Properties predicted by machine learning for known or invented materials:

At the ML-r²SCAN level, hexagonal Cr2Se3S3 (space group P622, #177) shows an electronic permittivity of 11.
At the ML-HSE06 level, tetragonal Mg2HfSnN4 (space group I-4, #82) shows an electronic permittivity of 5.0.